Predictions of a model fitted to DFT for possibly hypothetical materials (not first-principles results):

formula	space group	functional	electronic polarisability [Å³ per formula unit]
rhombohedral GeTa(PO4)3	R3c	ML-hybrid DFT (HSE06)	20.8
monoclinic Sr2Bi2O2Te3	C2/m	ML-DFT (r2SCAN)	47.3
monoclinic Co2Al4O9	C2/m	ML-DFT (r2SCAN)	17.0
SnP2Se3S3	R3	ML-hybrid DFT (HSE06)	35.2
tetragonal Cd5Cu10Ge5Se8S12	I-42m	ML-DFT (r2SCAN)	76
Rb6AlZn3Cl15	P-42c	ML-DFT (r2SCAN)	57.7
pyrochlore Tl2Mn2O7	-	ML-r2SCAN+U and HSE06	19.8
tetragonal thorium oxyselenide	P4/nmm	ML-hybrid DFT (HSE06)	9.2
tetragonal Au2CuO4	I4_1/a	ML-hybrid DFT (HSE06)	13.1
Zn2AlO2N	Cmc21	ML-DFT (r2SCAN)	8.3
cubic Rb2Ge2Se5	P-43m	ML-hybrid DFT (HSE06)	37.0
TlH2AsO3	Pna21	ML-hybrid DFT (HSE06)	10.1
Sr2ScSbO6	Fm-3m	ML-hybrid DFT (HSE06)	14.9
orthorhombic NbNO4	Cmcm	ML-PBEsol+U	9.4
monoclinic U2(ZrO4)3	P2_1/c	ML-hybrid DFT (HSE06)	30.7
orthorhombic CaV2O(PO4)2	Pnma	ML-hybrid DFT (HSE06)	17.4
rhombohedral ZnCo(SiO3)2	R-3	ML-hybrid DFT (HSE06)	10.3
orthorhombic Ca2BN2Cl	Pnma	ML-hybrid DFT (HSE06)	10.6
monoclinic Y4N2Se2S	C2/m	ML-hybrid DFT (HSE06)	29.0
triclinic SrGa2Cu3N2O4	P-1	ML-DFT (r2SCAN)	22.4
Nb3AlCr3GaO15	Cc	ML-hybrid DFT (HSE06)	30.5
orthorhombic BaCa2(SiO3)2F2	Cmcm	ML-hybrid DFT (HSE06)	15.2
monoclinic uranyl sulfate	P2_1/c	ML-DFT (r2SCAN)	11.9
tetragonal LaGdO2Te	I4mm	ML-DFT (r2SCAN)	17.2
orthorhombic Ag2Cr3NbS8	P222_1	ML-hybrid DFT (HSE06)	47.3
trigonal CaTiTeO6	P312	ML-DFT (r2SCAN)	13.4
ZnC4N6	P42/mnm	ML-hybrid DFT (HSE06)	14.8
orthorhombic RaNaCoF6	Pnma	ML-r2SCAN+U and HSE06	9.5
Ta6BeBi2SO22	P-1	ML-hybrid DFT (HSE06)	47.1
orthorhombic magnesium orthovanadate	Cmce	ML-DFT (r2SCAN)	15.6
orthorhombic ScSnO4	Pbcn	ML-hybrid DFT (HSE06)	8.8
monoclinic InCo2GeBO8	Cm	ML-r2SCAN+U and HSE06	17.0